Formula; Space group; Case; Theory; Remark; Result
Ag₂NiZr₂S₆; #12; (100) surface plane, from the bulk band edges; ML-HSE06; -; ionization potential 6.1 eV
ScMgAl4; F-43m; -; ML-r2SCAN; -; rigidity modulus 50 GPa
In4AsP3; P-43m; In migration by the interstitial mechanism, charge: 3, path: the easiest; ML-r2SCAN on a learned potential's paths; -; diffusion energy barrier 0.8 eV
C₉H₁₂N₂O; #4; oxygen vacancy defect, at the allowed chemical potentials that minimize its formation energy; ML-r2SCAN+rVV10 with HSE06 band edges; further charges may be stable; defect formation energy E^f for a mid-gap Fermi level 1.3 eV
Ag2PbS2; I-4; -; ML-HSE06; -; predicted Eg 1.7 eV
Co2GeO4; Fd-3m; (111) surface; ML-r2SCAN+U; -; surface formation energy 1.4 J m⁻²
BaSm₂PtO₅; #127; chlorine on the oxygen site, at the allowed chemical potentials that minimize its formation energy; ML-r2SCAN with HSE06 band edges; further charges may be stable; defect formation energy E^f for a mid-gap Fermi level 2.9 eV
Fe in Cu at 800 K; -; -; ML-r2SCAN; -; intergranular segregation free energy -0.1 eV
lanthanum(III) tungstate (La₂W₃O₁₂); #15; -; ML-r2SCAN+U; -; rigidity modulus 29 GPa
chromic iodide (CrI₃); #148; (101̄1) surface plane, from the bulk band edges; ML-r2SCAN+U+rVV10; -; ionization potential 6.4 eV
Mn₂CrTaO₆; #155; -; ML-r2SCAN+U; -; electron band mass 2.3 m_e
Hf3Si2 on ZnS(110); -; -; ML-r2SCAN; -; interface energy E_int 0.3 J m⁻²
RbLiS; #129; rubidium vacancy defect; ML-HSE06; further charges may be stable; (0/-) CTL above the VBM 0.4 eV
CaCuGe; #62; -; ML-r2SCAN; -; predicted Eg 0.0 eV
amorphous Sb52Ge11Se20Te17; -; -; ML-r2SCAN+rVV10; a learned potential made the glass; E-modulus 26 GPa
MnScO₃; #9; -; ML-r2SCAN; -; electronic contribution to the dielectric constant from r2SCAN 6.2